Rough figures, taken from calculations and perturbed at random.

The approximate HSE data give the segregation energy (from the interior of Al0.25Ga0.75As) for indium sitting on aluminum or gallium sites where the Al0.25Ga0.75As layer meets the underlying GaAs(001) (1.56×10¹⁴ per cm²) as 0.0 eV.
In the case of substitutional Ga on Ge or Si sites at the Si0.5Ge0.5/Ge(001) interface (1.55×10¹⁴ per cm²) (remark: the alloy is an ordered stand-in), the segregation energy (from the interior of Ge) from approximate HSE is about 0.1 eV.
Question: For Bi in place of Ge or Si at the interface of Ge on Si(111) (1.95×10¹⁴ per cm²), what is the segregation energy (from the interior of Si) in approximate HSE? Answer: 0.0 eV.
Within the approximate HSE approximation, the segregation energy (from the interior of Si) for Na as an interstitial at the interface of Si0.5Ge0.5 on Si(111) (1.95×10¹⁴ per cm²) (remark: the alloy is an ordered stand-in) takes the value -0.21 eV.
Approximate r²SCAN puts the segregation energy (from the interior of Si0.75Ge0.25) for Se in place of Ge or Si at the interface of Si0.75Ge0.25 on Si(001) (0.84×10¹⁴ per cm²) (remark: the alloy is an ordered stand-in) at 0.02 eV.
When As_Ge or As_Si at the Ge/Si0.25Ge0.75(001) heterointerface (0.79×10¹⁴ per cm²) (remark: the alloy is an ordered stand-in) is treated with approximate r²SCAN, the segregation energy (from the interior of Si0.25Ge0.75) is about 0.03 eV.
Question: For Sn in place of Ga or In at the interface of In0.5Ga0.5P on GaAs(001) (1.56×10¹⁴ per cm²), what is the segregation energy (from the interior of In0.5Ga0.5P) in approximate HSE? Answer: about -0.1 eV.
Turning to Cl as an interstitial at the interface of Si0.75Ge0.25 on Si(001) (1.69×10¹⁴ per cm²) (remark: the alloy is an ordered stand-in), the approximate r²SCAN segregation energy (from the interior of Si0.75Ge0.25) amounts to about 0.01 eV.
As for Na (interstitial) at the boundary between the Si0.5Ge0.5 layer and the underlying Ge(001) (0.78×10¹⁴ per cm²) (remark: the alloy is an ordered stand-in), the segregation energy (from the interior of Ge) with approximate r²SCAN comes out at about -0.02 eV.
Q: What is the approximate HSE segregation energy (from the interior of Si) for an interfacial C_Ge or C_Si defect in the Si0.75Ge0.25/Si(110) heterostructure (1.19×10¹⁴ per cm²) (remark: the alloy is an ordered stand-in)? A: about -0.07 eV.
For a system consisting of Br as an interstitial at the interface of Ge on Si(111) (1.95×10¹⁴ per cm²) (remark: another sort of site lies lower), the approximate r²SCAN segregation energy (from the interior of Ge) is about 0.03 eV.
Estimated segregation energy (from the interior of Ge) for Na (interstitial) at the boundary between the Si0.5Ge0.5 layer and the underlying Ge(001) (1.55×10¹⁴ per cm²) (remark: the alloy is an ordered stand-in) (approximate r²SCAN): -0.1 eV.
At the approximate r²SCAN level, the segregation energy (from the interior of Si) for interstitial O at the Ge/Si(001) interface (1.69×10¹⁴ per cm²) (remark: a nearly equal site gives another shift) is -0.09 eV.
Estimated segregation energy (from the interior of Al0.25Ga0.75N) for scandium sitting on aluminum or gallium sites where the Al0.25Ga0.75N layer meets the underlying GaN(0001) (0.95×10¹⁴ per cm²) (approximate r²SCAN): 0.04 eV.
If approximate HSE is used for Sc in place of Al or In at the interface of In0.5Al0.5As on InP(001) (1.43×10¹⁴ per cm²), the resulting segregation energy (from the interior of In0.5Al0.5As) is about -0.19 eV.
If you need the segregation energy (from the interior of Al0.25Ga0.75As) for zinc sitting on aluminum or gallium sites where the Al0.25Ga0.75As layer meets the underlying GaAs(001) (1.56×10¹⁴ per cm²), approximate HSE gives 0.0 eV.
Property: segregation energy (from the interior of GaAs); system: P in place of As at the interface of Al0.25Ga0.75As on GaAs(001) (1.56×10¹⁴ per cm²); approximate r²SCAN value: 0.03 eV.
In approximate HSE, the segregation energy (from the interior of In0.5Al0.5P) associated with In0.5Al0.5P on In0.5Ga0.5P(001) with F incorporated interstitially at the interface (1.55×10¹⁴ per cm²) is -0.01 eV.
